Surrogate-model predictions for materials that may not exist.

Calculations on VPt₂/ZnTe(110) with ML-r2SCAN meta-GGA yield an interface energy of 1.14 J/m².
With ML-r2SCAN meta-GGA, we obtain for magnesium orthosilicate [P4₁22] (remark: without LO-TO splitting) a top zone-centre optical mode of 847 cm-1.
With ML-r2SCAN meta-GGA, we obtain for the HfSiO₄–Ni₃Pb interface (remark: a learned potential made the glass; this method failed a lab check) an effective work function (EWF) of 4.39 eV.
With ML-r2SCAN meta-GGA, we obtain for HfZr₃P₂N₂ [Amm2] (remark: without LO-TO splitting) a top zone-centre optical mode of 555 cm-1.
Calculations on Zr₀.₉La₀.₁O₁.₉₅/WSe₂ monolayer with ML-r2SCAN with hybrid band edges (remark: a learned potential made the glass; this method failed a lab check) yield a CBO (Zr₀.₉La₀.₁O₁.₉₅ relative to WSe₂) of 1.37 eV.
Calculations on Pb₂(YO₃)F [P6₃/m] (at T = 300 K) with ML-r2SCAN meta-GGA yield an isotope-pure lattice thermal conductivity (LTC) of 1.66 W/(m·K).
Calculations on BaNaBiSe₃ [Imm2] with ML-r2SCAN meta-GGA yield a hole effective mass of 0.92 m₀.
With ML-r2SCAN with hybrid band edges, we obtain for Nb₀.₆Si₀.₄O₂.₃/3C-SiC (remark: a learned potential made the glass; this method failed a lab check) a CBO (Nb₀.₆Si₀.₄O₂.₃ relative to 3C-SiC) of 1.12 eV.
Calculations on a (101)-oriented LaRu₂Ge₂ surface [I4/mmm] with ML-r2SCAN meta-GGA yield a vacuum work function of 4.48 eV.
Calculations on Sc₇Be₃Zn₈Cd₄P₇S₁₅ [P1̄] with ML-r2SCAN and r2SCAN+rVV10 yield a low-frequency dielectric constant of 15.8.
Calculations on Cs₃Zr₃Sn₂OsO₉ [P4/m] with ML-r2SCAN meta-GGA yield a predicted bandgap energy of 0.06 eV.
With ML-r2SCAN+rVV10 with HSE06 band edges, we obtain for the CsF(100)/CaTe(100) interface a valence band offset ΔEv (positive if lower in CaTe) of -5.09 eV.
With ML-r2SCAN meta-GGA, we obtain for ZnAs₄ [P4₁2₁2] a mean κ_lat at 300 K with no phonon–isotope scattering (r2SCAN phonon BTE) of 1.33 W/(m·K).
Calculations on the Cu₂SiS₃(010)/GeS(001) interface with ML-r2SCAN+rVV10 with HSE06 band edges yield a valence band offset ΔEv (positive if lower in GeS) of -0.14 eV.
Calculations on dysprosia [R3̄c] (at T = 300 K) with ML-r2SCAN meta-GGA yield an isotope-pure lattice thermal conductivity (LTC) of 12.9 W/(m·K).
With ML-r2SCAN and r2SCAN+rVV10, we obtain for sodium fluoride [Fm3̄m] a low-frequency dielectric constant of 4.99.
With ML-r2SCAN+D3, we obtain for As₁₃Al₁₀S₆₁Te₁₆ glass (remark: a learned potential made the glass) a predicted gap without tail states of 1.40 eV.
Calculations on Si₀.₅₉Ta₀.₃₄Al₀.₀₇O₁.₂₇₅N₀.₅₇₃ glass with an ML model of a learned potential yield a ρ of 4.48 g/cm^3.
Calculations on Sr₃Ca₃AgAu₂ [Pm] with ML-r2SCAN meta-GGA yield a plasma frequency ωp of 2.60 eV.
With ML-r2SCAN+rVV10, we obtain for Bi₃AsO₆ [Cmc2₁] a hole effective mass of 2.26 m₀.
With an ML model of a dielectric-dependent hybrid + spin-orbit coupling, we obtain for the KNbO₃–AgTaO₃ heterointerface, pseudomorphic on LSAT(001) (remark: this method failed a lab check) a conduction band offset ΔEc (positive if lower in KNbO₃) of 0.90 eV.
With an ML model of a dielectric-dependent hybrid + spin-orbit coupling, we obtain for the YInO₃–PbHfO₃ heterointerface, pseudomorphic on PbZrO₃(001) (remark: this method failed a lab check) a conduction band offset ΔEc (positive if lower in YInO₃) of -0.56 eV.
Calculations on NiAl/Ge(100) with ML-r2SCAN with HSE06 band edges (remark: this method failed a lab check) yield a φBn of 0.52 eV.
Calculations on the BiGaO₃–NaNbO₃ heterointerface, pseudomorphic on Ba₀.₅Pb₀.₅TiO₃(001) with an ML model of a dielectric-dependent hybrid + spin-orbit coupling (remark: this method failed a lab check) yield a conduction band offset ΔEc (positive if lower in BiGaO₃) of -0.63 eV.
Calculations on amorphous B57As43 oxide with ML-r2SCAN meta-GGA (remark: a learned potential made the glass) yield a DC dielectric constant of 5.33.
With ML-r2SCAN meta-GGA, we obtain for a (010)-oriented TiNaAl surface [Imma] a surface energy of 0.70 J/m².
With ML-r2SCAN meta-GGA, we obtain for Cs₂LuYGe₂S₈ [P2₁] a shear modulus of 14.7 GPa.
Calculations on a (100)-oriented YAlNi₄ surface [F4̄3m] with ML-r2SCAN meta-GGA yield a vacuum work function of 3.90 eV.
With ML-r2SCAN meta-GGA, we obtain for the Al₂O₃–Mn₃Ti interface, interfacial oxygen 4.5 nm⁻² (remark: a learned potential made the glass; this method failed a lab check) an effective work function (EWF) of 4.31 eV.
Calculations on Pd₂Al₅ [I4/mmm] with ML-r2SCAN meta-GGA yield a ΔHf of -0.51 eV atom⁻¹.
Calculations on Ba₂Sr₂BeO₅ [Immm] with ML-r2SCAN meta-GGA yield a shear modulus of 44.4 GPa.
Calculations on the (110) surface of RuSeO [P213] (from the bulk band edges) with ML-r2SCAN meta-GGA yield a VBM depth below vacuum of 5.37 eV.